Surrogate-model predictions

ML-HSE06 predicts that the nearest-neighbour pair of substitutional Li on the Hf site and In on the Hf sublattice in monoclinic HfO2 (space group P21/c) (remark: shallow levels aren't counted) has a thermodynamic charge transition level (0/-1) from the valence band of 1.02 eV. estimated HSE06 predicts that the I_O-La_Al complex in α-Al2O3 (space group R-3c) (remark: shallow levels aren't counted) has a transition level above valence band (+4/+3) of 0.19 eV. ML-estimated HSE06 gives a nearest-neighbor pair of W on the B site and Si replacing a B atom in c-BN (remark: shallow levels aren't counted) a location of ε(+3/+2) above the valence band edge of 1.76 eV. ML-estimated HSE06 gives the nearest-neighbour configuration of Hf substituting for Al and an extra N atom between lattice sites in cubic AlAs (remark: shallow levels aren't counted) a thermodynamic +1/0 level above the valence band of 0.34 eV. ML-predicted HSE06 predicts that the B_Si-Cu_i pair in α-quartz SiO2 (remark: shallow levels aren't counted) has a transition level for 0/-2 relative to the VBM of 6.86 eV. estimated HSE06 gives a complex of a single F atom replacing Se and a vacancy on the Se sublattice at nearest-neighbour separation in 2H-WSe2 (remark: shallow levels aren't counted) a +1/0 charge-state transition energy above the VBM of 0.63 eV. surrogate HSE06 predicts that a nearest-neighbor pair of an yttrium atom occupying a germanium site and an aluminum atom occupying a germanium site in diamond-cubic Ge (remark: shallow levels aren't counted) has a position of the -1/-2 level above the VBM of 0.45 eV. estimated HSE06 predicts that As on Si's site next to interstitial Ge in zinc-blende SiGe (space group F-43m) (an ordered alloy) (remark: shallow levels aren't counted) has a location of ε(+3/+1) above the valence band edge of 0.08 eV. estimated HSE06 predicts that substitutional Ta on the Ti sublattice paired with a N atom at an interstitial site in anatase TiO2 (remark: shallow levels aren't counted) has an energy of the +2/+1 transition above the valence band top of 2.24 eV. ML-estimated HSE06 gives substitutional Cl on the C sublattice paired with a Cl interstitial in 4H-SiC (remark: shallow levels aren't counted) a thermodynamic charge transition level (+1/0) from the valence band of 2.42 eV. ML-estimated HSE06 gives As occupying one Al site immediately neighbouring B substituting for Al in wurtzite AlN (remark: shallow levels aren't counted) a transition level above valence band (0/-2) of 4.9 eV. ML-HSE06 predicts that the nearest-neighbour configuration of Ti substituting for Y and Ag on the Y sublattice in cubic Y2O3 (space group Ia-3) (remark: shallow levels aren't counted) has a position of the +1/0 level above the VBM of 1.09 eV.